rhombohedral Zr₂CW₃ (112̄6) in #166 | ML-DFT (r2SCAN) | workfunction: 3.81 eV